Estimated by a model fitted to DFT

Within surrogate r2SCAN+rVV10, cubic ZrC(100) grown on orthorhombic Si2CN4(100) (remark: this method failed a lab check: work of separation) is found to have an interfacial work of separation of 2.1 J/m^2.
trigonal TiSe2(0001) grown on orthorhombic AlGaN2(010) [wurtzite (10-10)] was studied in surrogate r2SCAN+rVV10 (remark: this method failed a lab check: work of separation), where its interfacial work of separation equals 0.5 J/m^2.